formula, functional, remark, n-type Schottky barrier height [eV]
W(110)/ML arsenene, ML-r2SCAN+rVV10 with HSE06 band edges, this method failed a lab check, 0.9
Zn(10-10)/ML MoSi2N4, ML-r2SCAN+rVV10 with HSE06 band edges, this method failed a lab check, 0.6
monolayer α-In2Se3 (tetrahedral In down) on Cd(0001), ML-r2SCAN+rVV10 with HSE06 band edges, this method failed a lab check, 0.1
PdTe2/ML MoSi2N4, ML-r2SCAN+rVV10 with HSE06 band edges, this method failed a lab check, 1.1
TiSe2/ML h-BN, ML-r2SCAN+rVV10 with HSE06 band edges, this method failed a lab check, 4.0
Mo(111)/ML HfSe2, ML-r2SCAN+rVV10 with HSE06 band edges, this method failed a lab check, 0.2
Cu3Au(111)/ML PdS2, ML-r2SCAN+rVV10 with HSE06 band edges, this method failed a lab check, 0.5
CuZn(110)/ML ZrNCl, ML-r2SCAN+rVV10 with HSE06 band edges, this method failed a lab check, 0.3
TiN(110)/ML WS2, ML-r2SCAN+rVV10 with HSE06 band edges, this method failed a lab check, 0.3
PtTe2/ML SnS2, ML-r2SCAN+rVV10 with HSE06 band edges, this method failed a lab check, 0.2
Mo(111)/ML antimonene, ML-r2SCAN+rVV10 with HSE06 band edges, this method failed a lab check, 1.0
W(110)/ML GaTe, ML-r2SCAN+rVV10 with HSE06 band edges, this method failed a lab check, 0.7